Surrogate-model predictions

At the estimated r²SCAN+rVV10 level, P63/mmc Be(0001) on Fm-3m Pd(111) shows a work of separation of 4.8 J/m². At the estimated r²SCAN+rVV10 level, MgCu2-type HfMo₂ (110) with a C15 PrPt₂ (100) overlayer shows a work of separation of 4.1 J/m².